Calculated results with some random noise added

approximate r2SCAN predicts that mobile interstitial Mn with charge +2 in Al2O3 (θ-phase, unpaired electrons: 5) has a migration barrier (along [0 1 0]) of 1 eV.
approximate r2SCAN gives Si-site In with an adjacent Si vacancy, q = -1 in Si (diamond-cubic) (remark: In r2SCAN, at the lowest form, the triplet lies only +0.02 eV from the closed shell before it relaxes, and it has a path only in the smaller cell) a migration barrier (in all three dimensions) of 2.56 eV.
approximate r2SCAN predicts that Br migration by the interstitial mechanism in SiC (space group F-43m) (3C, charge +1) (remark: r2SCAN's barrier changed by -0.31 eV from the smaller supercell to the larger, so it may not be converged in the cell's size; In r2SCAN a form with the displaced host atom further from the guest, or the host further rearranged, lies up to 0.4 eV below the lowest compact form) has a migration barrier (in all three dimensions) of 1.79 eV.
approximate HSE06 predicts that the 1NN complex of the Y_Ca substitutional defect with Y at a site normally held by Ca in α-CaF2 (remark: the host may rearrange around Y_Ca–Y_Ca(-2); the host may rearrange around Y_Ca(-1)) has a defect-pair binding energy for Y_Ca(-1) + Y_Ca(-1) → Y_Ca–Y_Ca(-2) of 0.78 eV.